ML-r2SCAN+rVV10 with HSE06 band edges gives a CaZnF$_{4}$(001) [I4$_{1}$/a]/HfSiO$_{4}$(101) [I4$_{1}$/amd] junction a conduction offset (film less substrate) of -1.95 eV.
ML-r2SCAN+rVV10 gives Sr2ScGeSb5 (space group P3) a lowest plasma frequency of 1.00 eV.
ML-r2SCAN+U predicts that HgPdB$_{2}$O$_{5}$ (space group P$\bar{1}$, No. 2) has a gap slope with pressure of -5 meV/GPa.
ML-r2SCAN meta-GGA predicts that BaRh$_{2}$HfO$_{6}$ (space group R3, No. 146) has a hole mass (in the ab plane) of 3.7 m_e.